Estimates from a network trained on simulations (not first-principles results):

Formula & Theory & n-SBH [eV] \\
\hline
Ba(110)–rock salt-structured LiCl(001) interface & ML-r2SCAN+rVV10 with HSE06 band edges & 1.8 \\
Re(0001)–β-NaFeO2-structured LiGaO$_2$(010) interface & ML-r2SCAN+rVV10 with HSE06 band edges & 1.4 \\